Learned estimates of DFT results for real and hypothetical materials:

an ML model of the study of a defect (r2SCAN, against HSE06's band edges) run on calcium gallium oxide Ca5Ga6O14 in No. 36, palladium on the gallium site (Pd(Ga)) (remark: further charges may be stable) finished: E_f(defect) at EF = (EV + EC)/2 for the most favorable chemical potentials = 2.1 eV
ML-r2SCAN with HSE06 band edges run on beryllium scandium aluminum oxide BeScAlO4 in No. 62, hydrogen on the oxygen site (H(O)) (remark: further charges may be stable) finished: (0/+1) thermodynamic transition level above the valence band edge = 5.2 eV